Please note that all values here are machine-learned estimates of the indicated method's results, not actual calculations or measurements. Some random noise has been added.

Modelling the In(101)/HfN(001) (rock salt type) interface after the addition of 4.5e14 manganese atoms per square centimetre (remark: this method has passed no lab check, and failed one on pairs that react) with surrogate r²SCAN+rVV10, one finds that the relaxed adhesion energy (work per area to split the interface, minimized over which surface keeps the impurity) is 2.6 J m⁻².
The surrogate r²SCAN result for the work of separation of Zn(0001) on W2C(101) (ζ-Fe2N type) with boron at a dose of 5.9e14 cm^-2 between them (remark: not checked against measurements) is 1.34 J m⁻².
Method: surrogate r²SCAN; property: relaxed work of adhesion; structure: the Au(111)/TiSi2(001) (C49 structure) interface with hydrogen impurities at 1.2e15 cm⁻² (remark: not checked against measurements); value: 0.9 J m⁻².
We report the surrogate r²SCAN+rVV10 interfacial work of separation (both surfaces relaxed, impurity retained by the one that binds it more strongly) for the Al(111)/MoSi2(101) (molybdenum disilicide type) interface with 4.9e14 atoms/cm² of chlorine (remark: this method has passed no lab check, and failed one on pairs that react) as 0.7 J m⁻².
When Pd(001) on Pd-terminated PdCoO2(0001) (delafossite type) with nitrogen at a dose of 4.9e14 cm^-2 trapped beneath the film (remark: not checked against measurements) is treated with surrogate r²SCAN, the relaxed separation work is 2.9 J m⁻².
What does surrogate r²SCAN+rVV10 give for the relaxed separation work of CoAl(110) on TiSi2(111) (C54 structure) with 4.5 atoms of chromium per square nanometre where the two meet (remark: this method has passed no lab check, and failed one on pairs that react)? 3.6 J m⁻².
We consider SrF2(111) (fluorite type) covered first with 7.0 atoms of nitrogen per square nanometre and then with Au(111) (remark: not checked against measurements), for which the surrogate r²SCAN relaxed interfacial work of separation is about 0.1 J m⁻².
Our surrogate r²SCAN+rVV10 estimate of the work of separation for a layer of TiN(001) on a substrate of La-terminated La2SiO5(010) (X1 oxyorthosilicate type) with 7.3 fluorine atoms per square nanometre sandwiched between them (remark: this method failed a lab check: a work of adhesion's change between two substrates) is 1.4 J m⁻².
For the interface between Rh(001) and LaPO4(010) (monazite type) containing aluminum at an areal density of 4.6 nm^-2 (remark: not checked against measurements), surrogate r²SCAN gives the work of separation (relaxed, with the impurity staying on whichever surface gives the lower energy) as 0.8 J m⁻².
With the surrogate r²SCAN functional, the work of separation for Ni(001) in contact with LiF(110) (rock salt type) across an interface containing a sheet density of 7.5e14 chromium atoms per cm² (remark: not checked against measurements) works out to 1.0 J m⁻².
For the relaxed work of adhesion of a film of Sn(100) on MoO2(-101) (tugarinovite type) with 0.83 ML of phosphorus at the interface (remark: not checked against measurements), surrogate r²SCAN yields 0.5 J m⁻².
Entry for Pd(001) on Sr-terminated SrHfO3(101) (orthorhombic perovskite type) with 9.0 carbon atoms per square nanometre between them (remark: this method failed a lab check: a work of adhesion's change between two substrates): surrogate r²SCAN+rVV10 work of separation = 1.5 J m⁻².
With surrogate r²SCAN, the relaxed separation energy per unit area for an interface holding nitrogen at a dose of 1.2e15 cm^-2 between Cr(110) and TiB(101) (FeB type) (remark: not checked against measurements) is 3.3 J m⁻².
